{"compound": "a-ZrO₂–Mo₃Ga interface, with 7 O/nm² at the interface", "method": "ML-DFT-r2SCAN", "remark": "a learned potential made the glass", "unrelaxed W_ad [J/m²]": 2.68}
{"compound": "a-ZrO₂–largely disordered VCd interface, with 4.5 O/nm² at the interface", "method": "ML-DFT-r2SCAN", "remark": "a learned potential made the glass", "unrelaxed W_ad [J/m²]": 2.87}
{"compound": "Al3W on amorphous ZrO2 with 4.5 O/nm² between them", "method": "ML-DFT-r2SCAN", "remark": "a learned potential made the glass", "unrelaxed W_ad [J/m²]": 2.90}
{"compound": "a-Al₂O₃–Re₃Hf interface", "method": "ML-DFT-r2SCAN", "remark": "a learned potential made the glass", "unrelaxed W_ad [J/m²]": 3.04}
{"compound": "a-SiO₂–Re₃Si interface", "method": "ML-DFT-r2SCAN", "remark": "a learned potential made the glass", "unrelaxed W_ad [J/m²]": 0.64}
{"compound": "MoY on amorphous HfO2 with 7 O/nm² between them", "method": "ML-DFT-r2SCAN", "remark": "a learned potential made the glass", "unrelaxed W_ad [J/m²]": 3.38}
{"compound": "Y3Ga on amorphous ZrO2", "method": "ML-DFT-r2SCAN", "remark": "a learned potential made the glass", "unrelaxed W_ad [J/m²]": 4.41}
{"compound": "Sn3Ti on amorphous HfSiO4", "method": "ML-DFT-r2SCAN", "remark": "a learned potential made the glass", "unrelaxed W_ad [J/m²]": 0.40}